ML-DFT (r2SCAN) gives AsPd5Ta (space group P4/mmm) a predicted band gap of 0.0 eV.
ML-DFT (r2SCAN) gives InPt2SnSr (space group P21/m) a predicted band gap of 0.0 eV.
ML-r2SCAN+rVV10 gives Sr2Mg3Co5Sb30 (space group C2/c) a predicted band gap of 0.0 eV.
ML-DFT (r2SCAN) predicts that Co4FeTa (space group P4/mmm) has a predicted band gap of 0.0 eV.